Estimates for ideal, clean interfaces

According to surrogate r2SCAN+rVV10, a film of tetragonal TeO$_{2}$(100) on rhombohedral NaInSe$_{2}$(10$\bar{1}$1) has a work of separation of 0.7 J/m².

According to surrogate r2SCAN+rVV10, a film of cubic PrH$_{2}$(111) on zircon-type TbPO$_{4}$(110) (remark: this method failed a lab check: work of separation) has a work of separation of 1.1 J/m².

At the surrogate r2SCAN+rVV10 level, Pm-3m MgAg(111) on Fm-3m PrH2(110) shows a work of separation of 1.4 J/m².

At the surrogate r2SCAN+rVV10 level, a film of rhombohedral LaCuO$_{2}$(01$\bar{1}$2) on cubic HgF$_{2}$(100) shows a work of separation of 1.5 J/m².